Machine-learning estimates, not calculations

{"formula": "monoclinic hafnium dioxide", "sg": "P21/c", "case": "O–Zr complex (OHf–ZrHf)", "xc": "ML-estimated hybrid DFT (HSE06)", "binding energy (positive if they attract) (O_Hf(-3) + Zr_Hf(0) → O_Hf–Zr_Hf(-3)) [eV]": 0.29}
{"formula": "zinc-blende cadmium telluride", "sg": "F-43m", "case": "Se diffusing interstitially, charge state +1", "xc": "ML-estimated hybrid DFT (HSE06)", "migration barrier [eV]": 0.68}
{"formula": "CuAu-type InGaAs2", "case": "Si–K complex (Si(In)–K(i)), an ordered alloy", "xc": "surrogate hybrid DFT (HSE06)", "binding energy (positive if they attract) (Fermi level at mid-gap) [eV]": -0.34}
{"formula": "WS2", "sg": "P63/mmc", "case": "As migration by the interstitial mechanism, bulk 2H, charge +3", "xc": "ML-DFT (r2SCAN)", "migration barrier [eV]": 1.31}
{"formula": "rhombohedral LaAlO3", "sg": "R-3c", "case": "C on La's site next to Cu on Al's site", "xc": "ML-hybrid DFT (HSE06)", "remark": "shallow levels aren't counted", "transition level above valence band (+1/0) [eV]": 1.18}
{"formula": "β-gallia", "case": "As–Cl complex (AsGa–ClO)", "xc": "surrogate hybrid DFT (HSE06)", "binding energy (positive if they attract) (between neutral defects) [eV]": 0.22}
{"formula": "zinc-blende gallium antimonide", "sg": "F-43m", "case": "vacancy-mediated W diffusion on the Ga sublattice, charge state +1", "xc": "ML-predicted DFT (r2SCAN)", "migration barrier [eV]": 1.89}
{"formula": "rutile titania", "sg": "P42/mnm", "case": "C–Si complex (CO–SiTi)", "xc": "surrogate hybrid DFT (HSE06)", "remark": "shallow levels aren't counted", "transition level below conduction band (+2/-2) [eV]": 0.61}
{"formula": "diamond cubic silicon", "case": "vacancy–N complex (V(Si)–N(i))", "xc": "ML-hybrid DFT (HSE06)", "remark": "shallow levels aren't counted", "transition level above valence band (+1/0) [eV]": 0.29}
{"formula": "cuprite dicopper oxide", "case": "In–C complex (In(Cu)–C(i))", "xc": "ML-predicted hybrid DFT (HSE06)", "binding energy (positive if they attract) (Fermi level at mid-gap) [eV]": 0.58}
{"formula": "YF3", "sg": "Pnma", "case": "As migration by the interstitial mechanism, orthorhombic, charge +3", "xc": "ML-estimated DFT (r2SCAN)", "migration barrier [eV]": 1.66}
{"formula": "rutile germanium oxide", "case": "F–Y complex (FO–YGe)", "xc": "estimated hybrid DFT (HSE06)", "binding energy (positive if they attract) (F_O(+1) + Y_Ge(-1) → F_O–Y_Ge(0)) [eV]": 0.92}